Estimates, from a fitted model

For each compound: ML-estimated bulk modulus K [gigapascals]; ML-estimated characteristic Debye temperature [K]; ML-estimated enthalpy of formation [eV/atom]; ML-estimated atomic volume Ω [Å³/atom]
AlCu₄Ho is 110 340 -0.33 15.0
Na2ZrTiInIr is 63 240 -0.34 22
AuNa₅Se₄ is 24.5 190 -0.96 25
K2GaH5 is 14.0 290 -0.24 16.2
HgSe₀.₇₅S₀.₂₅ is 56 150 -0.23 27
Ni₆FeP₂ [P6̄2m, #189] is 193 370 -0.43 11.1
Al₃Sb₇ is 45.5 240 -0.17 28
SiCr₃Nb₂ is 204 520 -0.30 13.9
CsPr2Si2 is 35.1 200 -0.56 32
Ba₂Pr₀.₉₅Ce₀.₀₅Mg₃Hf₆.₉₂ is 48.7 190 -0.04 27
MgAl₂NdPO₈ is 109 540 -3.36 12.6
Pt₄Sn₁₃Gd₃ is 90 220 -0.64 23
CeC6 is 139 520 -0.13 10.7
Ag2IrO3 is 133 230 -0.53 13.0
Co₂HfBaTe₆ is 37.3 180 -0.76 28
ClDy₂HoO₄ is 104 330 -3.71 16.3
Co0.03Rh1.97TeO6 is 211 480 -1.06 10.8
Se₀.₇₅S₀.₂₅ is 13.8 150 -0.01 27
GeP₂ (germanium diphosphide) [Pa3̄, #205] is 97 470 -0.11 16.7
Cr₀.₅₄Fe₀.₄₆ is 178 490 0.02 11.8
LaMn₀.₇₈Al₀.₂₂O₃ is 154 450 -3.12 12.0
Zn0.37Mn0.37Fe0.18Mg0.08Al1.99O4 [Fd-3m] is 209 730 -3.07 9.7
Ni₃K is 71 280 0.08 17.1
Al₀.₆Ga₀.₄AsO₄ is 35.9 360 -2.09 13.7